Every entry in this file is a machine-learned estimate of what the listed functional would return, not a calculated or measured result. Some random noise has been added.

With exchange and correlation described by ML-HSE06, the binding energy (cost of moving the two defects far apart, all species neutral) for the first-neighbour pair formed by Cr occupying one Ge site and a single Si vacancy in SiGe is 2.08 eV.
Applied to Co substituting for Si next to Pd occupying one Ge site in SiGe, ordered as zinc blende (the real alloy is random), ML-HSE06 gives the pair binding strength (energy by which the neutral pair lies below its separate neutral constituents) as 0.41 eV.
For a cluster of one Be and one Zn substituted next to a vacancy in Si, we find the ML-HSE06 total neutral-cluster binding energy to be about 3.2 eV.
For the first-neighbour pair formed by C substituting for Si and a single Ta interstitial in SiGe, ordered as zinc blende (the real alloy is random), the defect-pair binding energy (all species neutral, positive for attraction) expected from ML-HSE06 is 0.3 eV.
Within the ML-r2SCAN approximation, the segregation energy (energy change on moving the dopant from inside the semiconductor to its most stable interface site) for Co at an interstitial site at an interface site in the TiNi2Ga (relaxed from COD 1522461)/SiGe(001) stack (remark: an idealized interface) takes the value -2.1 eV.
In the ML-HSE06 description of substitutional Cd on the Si site directly beside a substitutional Mo atom in Si (Fd-3m), the defect binding energy (pair and separate parts all uncharged, positive means bound) is 0.4 eV.
With the ML-HSE06 functional, the binding energy (drop in energy from two distant neutral defects to one neutral pair) for a complex of the P-on-O substitution and Be on the Si sublattice at nearest-neighbour separation in SiO2 works out to about 4.9 eV.
Density functional theory with ML-r2SCAN+rVV10 puts the work of separation (relaxed separated slabs minus the joined interface, per unit area, with the impurity on its preferred side) for the Ru(0001)-on-baddeleyite-type HfO2(001) interface carrying Cl at a coverage of 0.31 ML (remark: this method failed a lab check: a work of adhesion's change between two substrates) at 0.4 J/m².
The neutral complex binding energy for the first-neighbour pair formed by a single Ta atom replacing Si and Sb at a site normally held by O in orthorhombic Si2N2O, according to ML-HSE06, is 2.9 eV.
For MgO (Fm-3m) with interstitial Cu sitting right next to H occupying one O site, the association energy (energy released on pairing, with all species neutral) at the ML-HSE06 level of theory is about 3.90 eV.
The entry for a layer of Cu(001) on a substrate of C-ended tungsten carbide-type WC(0001) with O at an areal density of 7.8 nm^-2 sandwiched between them (remark: not checked against measurements) records the ML-r2SCAN relaxed adhesion energy (work per area to split the interface, minimized over which surface keeps the impurity) as 2.2 J/m².
Within ML-HSE06, the pair binding energy for an empty S lattice site immediately neighbouring the Te-on-S substitution in monolayer MoS2 (remark: all defects neutral) comes to about 0.6 eV.
